Machine-learning estimates (not simulated directly)

[ML-r²SCAN+rVV10 with HSE06 band edges] Al(100)/La2O2S(0001) (remark: this method failed a lab check): ΦBn = 0.86 eV
[ML-r²SCAN+rVV10 with HSE06 band edges] Ti(10-11)/Ba2OTe(001), coincidence cell 2 (remark: this method failed a lab check): ΦBn = -0.04 eV
[ML-r²SCAN+rVV10] a-IGO (Ga:In = 86:14) (remark: a learned potential made the glass): Young's modulus = 118 GPa
[ML-r²SCAN+rVV10] amorphous Ge21Se59S10Te10 (remark: a learned potential made the glass): mass density ρm = 4.15 g/cm³